Estimated by a model fitted to DFT

| crystal | method | remark | work of separation [J m⁻²] |
|---|---|---|---|
| Fm-3m YSb(100) on R-3m CaCN2(01-12) | ML-predicted r2SCAN+rVV10 | this method failed a lab check: work of separation | 0.5 |
| fcc Co(111) deposited on hexagonal Nb5N6(0001) | ML-predicted r2SCAN+rVV10 | - | 2.5 |
| diamond-structured C(110) with a Pt(111) overlayer | ML-predicted r2SCAN+rVV10 | this method failed its lab check | 4.2 |
| cubic SrPd2(100) deposited on rhombohedral Zr3O(10-11) | ML-predicted r2SCAN+rVV10 | - | 2.9 |
| R-3m PdCoO2(0001) on Fm-3m LaS(100) | ML-predicted r2SCAN+rVV10 | - | 4.4 |
| orthorhombic Co2Si(001) deposited on monoclinic CoGe(100) | ML-predicted r2SCAN+rVV10 | - | 4.7 |
| NbC(110) with a CuPd(110) overlayer | ML-predicted r2SCAN+rVV10 | this method has passed no lab check, and failed one on pairs that react | 3.7 |
| P-3m1 La2O2S(0001) on C2/m Y2Si2O7(010) | ML-predicted r2SCAN+rVV10 | - | 1.2 |
| P63/mmc Tb(10-10) on R-3m MoB2(10-14) | ML-predicted r2SCAN+rVV10 | - | 3.7 |
| monoclinic CuAl(001) deposited on tetragonal PrSF(001) | ML-predicted r2SCAN+rVV10 | this method failed a lab check: work of separation | 1.3 |
| Fdd2 Ag2O3(110) on C2/c Bi2Se3O10(100) | ML-predicted r2SCAN+rVV10 | - | 0.7 |
| tetragonal Pt3Ge(101) deposited on rhombohedral Bi2GeTe4(0001) | ML-predicted r2SCAN+rVV10 | this method failed a lab check: work of separation | 1.1 |
| orthorhombic Cr3C2(101) deposited on tetragonal Sr2TiO4(110) | ML-predicted r2SCAN+rVV10 | this method failed a lab check: work of separation | 1.5 |
| orthorhombic InPO4(011) deposited on cubic CuCl(100) | ML-predicted r2SCAN+rVV10 | - | 0.9 |
| cubic DyH2(111) deposited on orthorhombic Cu3Sn(100) | ML-predicted r2SCAN+rVV10 | - | 1.8 |
| Cmcm CaTi2O4(001) on P2/c Lu2WO6(001) | ML-predicted r2SCAN+rVV10 | this method failed a lab check: work of separation | 2 |